Output of a DFT surrogate for materials that may not exist (not calculations).

1. trigermanium tetranitride [#159]: ML-r2SCAN meta-GGA static permittivity 9.2
2. SmAgSe₂ [#113]: ML-r2SCAN meta-GGA static permittivity 17.4